tetragonal SrRh2Sn2(100) [P4/nmm]; ML-DFT-r2SCAN; work function φ: 3.83 eV
Mg2O(CN2) [Cmc21]; ML-DFT-r2SCAN; electronic part of the relative permittivity (εel): 3.01
In0.375Ga0.625As0.125Sb0.875/AlSb on In0.75Al0.25As(001); ML-HSE06 + SOC (remark: this method failed a lab check); conduction-band edge of AlSb above that of In0.375Ga0.625As0.125Sb0.875: 0.43 eV
orthorhombic Sc2Al3Te3Pb3 [Cmc21]; ML-DFT-r2SCAN; average linear thermal expansivity at room temperature: 14.9 ×10⁻⁶ K⁻¹
a-Hf0.8P0.2O2.1 on 4H-SiC; ML-r²SCAN with hybrid band edges (remark: a learned potential made the glass; this method failed a lab check); ΔEc (Hf0.8P0.2O2.1 relative to 4H-SiC): 1.48 eV
Ru(10-10) on BAs(111)B, fit 2; ML-r²SCAN+rVV10 (remark: this method failed a lab check); interface separation energy: 3.52 J/m^2
orthorhombic Ba12Lu4MgO10F18 [Pmc21], at 300 kelvin; ML-DFT-r2SCAN; lattice thermal conductivity without isotope scattering: 1.44 W m⁻¹ K⁻¹
InSe(0001) [P63/mmc] with a Th(100) overlayer; ML-r²SCAN+rVV10 with HSE06 band edges (remark: this method failed a lab check); Ec − EF at the interface: 0.70 eV
triclinic C17H15NO3 [P-1], neutral vacancy on the O sublattice, oxygen-rich environment; ML-r²SCAN+rVV10; formation enthalpy: 2.46 eV
cubic FeMo3 [Fm-3m]; ML-DFT-r2SCAN; plasma frequency: 5.59 eV
orthorhombic LaYGa2O6 [Fmmm]; ML-DFT-r2SCAN (remark: without LO-TO splitting); highest phonon wavenumber at q = 0 (without LO–TO splitting): 730 cm-1
CdS0.375Se0.5625Te0.0625–ZnS0.1875Te0.8125 heterointerface grown on ZnTe(001); ML-HSE06 + SOC (remark: this method failed a lab check); conduction-band edge of ZnS0.1875Te0.8125 above that of CdS0.375Se0.5625Te0.0625: 1.03 eV
HfAlON glass (26.2 at.% Hf, 9.7 at.% Al, 58.3 at.% O and 5.8 at.% N); ML-DFT-r2SCAN (remark: a learned potential made the glass); DC dielectric constant: 17.5
orthorhombic GaInO(AlO3) [Pnma], (210) surface; ML-r²SCAN+rVV10; E_vac − E_VBM: 5.90 eV
hafnium tantalum zirconium oxide glass (Hf0.5Ta0.42Zr0.08O2.21); ML-r²SCAN+rVV10 (remark: a learned potential made the glass); density: 8.46 g cm⁻³
monoclinic Mo9O23F8 [Pc]; ML-r²SCAN+U+rVV10; shear modulus G: 29.3 GPa